These calculated values have been blurred a little, so none is exact.

The approximate PBE0 value of the binding energy (isolated defects minus complex) for F_O⁰ + V_La⁻³ -> (F_O-V_La)⁻³ for a vacancy–fluorine defect pair (V_La–F_O) in hexagonal lanthanum(III) oxide (P-3m1) (remark: F_O–v_La can rearrange into a lower defect; a level of F_O(0) may be missing) is 0.38 eV.
What does approximate r²SCAN give for the rigid work of separation of NiTi/a-HfSiO4 (remark: a learned potential made the glass)? about 2.36 J/m^2.
The approximate HSE number for the binding energy (isolated defects minus complex) for neutral defects of a nitrogen–indium defect pair (N_As–In_Ga) in gallium(III) arsenide (GaAs) is about -0.37 eV.
We consider a substitutional sulfur impurity at the a-Ti0.33(Si,Ge)0.67-on-Si0.5Ge0.5 contact (sample 4, atomic plane 4, Si site 1, first shell of 1 Ge and 3 Si), for which the approximate r2SCAN (VASP, relaxed) electron barrier height shift is about -0.51 eV.
System: a vacancy–iron defect pair (V_Ga–Fe_Ga) in gallium(III) nitride (GaN); functional: approximate r²SCAN; binding energy (isolated defects minus complex) for Fe_Ga⁰ + V_Ga⁺¹ -> (Fe_Ga-V_Ga)⁺¹: about 0.57 eV.
Density functional theory with approximate HSE puts the metastable E(+2/+1) - E_VBM for a hydrogen–vacancy defect pair (H_i–V_O) in zircon-type ZrSiO4 (remark: the atom fills the vacancy) at 0.9 eV.
Note on a silicon–calcium defect pair (Si_Ga–Ca_Ga) in gallium(III) nitride (GaN): binding energy (isolated defects minus complex) for neutral defects with approximate HSE is 3.5 eV.
For the migration barrier within the (0 0 1) plane for chlorine interstitial migration in boron nitride (BN) (P6_3/mmc, hexagonal, +1 charge state) (remark: The lowest form's or the saddle's largest moves, in the smaller cell and then in HSE06, add up to over 0.8 Å, so HSE06's value is less sure), the approximate r²SCAN value is 0.41 eV.
In approximate dielectric-dependent hybrid + SOC, the valence band offset E_v(KNb0.5Sb0.5O3) − E_v(AgTaO3) associated with KNb0.5Sb0.5O3/AgTaO3 on LSAT(001) is about -1.10 eV.
Based on approximate r2SCAN+rVV10 with HSE06 band edges, the valence band offset E_v(ZrSeS) − E_v(PtSTe) for the PtSTe/ZrSeS vdW heterojunction (remark: unreliable, as it has next to no gap; this method failed a lab check: barrier for holes) is estimated at -1.2 eV.
Checked the approximate HSE06 + SOC segregation energy with respect to a bulk site for a substitutional arsenic impurity at the a-Ti0.33(Si,Ge)0.67-on-Si0.5Ge0.5 contact (sample 4, atomic plane 5, Si site 1, first shell of 1 Ge and 3 Si) and got -0.31 eV.
